Output of a DFT surrogate for known or invented materials (not simulated directly)

Calculations on Mo2Fe2KO10H3 [C2/m, #12] with ML-HSE yield an ε_∞ of 3.30.

With ML-HSE, we obtain for Ti2NdLiO6 [Pmc21, #26] an ε_∞ of 4.77.

Calculations on SiSn2Se2S4 [Ibam, #72] with ML-HSE yield an ε_∞ of 5.06.

Calculations on Pm2SiO4Se [Pbcm] with ML-r2SCANh yield an ε_∞ of 4.62.